Estimated by a model fitted to DFT

1. InGaZnO4 (P2/m), nearest-neighbour configuration of one Hf atom in place of a host Zn atom and the Be_In substitutional defect, an ordered alloy: estimated HSE06 association energy for Be_In(0) + Hf_Zn(+2) → Be_In–Hf_Zn(+2) 0.28 eV
2. diamond cubic Si, silver at a substitutional site adjacent to vanadium at a substitutional site: ML-HSE06 binding energy (Fermi energy at the conduction band edge, energy released on pairing) 1.33 eV
3. 4H-SiC, B on Si's site next to interstitial Na: ML-predicted HSE06 equilibrium binding energy at the conduction band's bottom 0.93 eV
4. alpha-SnO, rhenium atom occupying a tin site next to tungsten in place of one tin atom: surrogate HSE06 binding energy (positive if they attract) (Re_Sn(+1) + W_Sn(0) → Re_Sn–W_Sn(+1)) 0.41 eV
5. tetragonal SrTiO3, Al on Ti's site next to W on Ti's site: estimated HSE06 energy gain upon Al_Ti(+1) + W_Ti(+2) → Al_Ti–W_Ti(+3) -0.03 eV
6. zinc-blende InP (F-43m), Sc in place of one In atom paired with a vacancy on the P site: estimated HSE06 binding energy (attraction positive) for Sc_In(0) + v_P(+1) → Sc_In–v_P(+1) 0.15 eV
7. monoclinic HfO2, La_Hf-Li_Hf pair: ML-estimated HSE06 binding energy (attraction positive) for La_Hf(0) + Li_Hf(+1) → La_Hf–Li_Hf(+1) 1.32 eV
8. cubic BN, In_B-Y_B pair: estimated HSE06 fixed-charge binding energy (q = +2) 0.37 eV